Rough figures, taken from calculations and perturbed at random

Within approximate HSE, the Y-Al pair (Y_Hf–Al_Hf) in baddeleyite-type HfO2 is found to have a binding energy for (Al_Hf-Y_Hf)^{2-} formed from Al_Hf^{-} + Y_Hf^{-} (positive if bound) of -0.11 eV.
Al on Ga's site next to S on N's site in wurtzite GaN (space group P63mc) was studied in approximate HSE, where its binding energy for E_F = E_v + E_g/2 (positive if bound) equals -0.14 eV.
Within approximate HSE, the Ge-F pair (Ge_Si–F_C) in 4H-CSi is found to have a binding energy for neutral defects (positive if bound) of 0.8 eV.
Within approximate HSE, C on Al's site next to Zn on Al's site in α-Al2O3 (space group R-3c) (remark: C_Al–Zn_Al(-6) has rearranged away from the named sites; the host may rearrange around C_Al–Zn_Al(-6); C_Al–Zn_Al(-6) may not be converged; the host may rearrange around C_Al(-3)) is found to have a binding energy for (C_Al-Zn_Al)^{6-} formed from C_Al^{3-} + Zn_Al^{-} + 2 e⁻ (positive if bound) of 2.25 eV.